# Output of a DFT surrogate

Calculations on amorphous W64La28Ta8 oxide with ML-r²SCAN (remark: a learned potential made the glass) yield a static relative permittivity of 13.